At the ML-DFT-r2SCAN level, tetragonal Sc₂RhNi in I4/mcm shows an absorption of a small sphere in water (700 to 1350 nm) of 6.82 μm²/μm³. At the ML-DFT-r2SCAN level, monoclinic Ga₅TaNb₄ in C2/m shows a net magnetic moment of 0.000 μB/atom.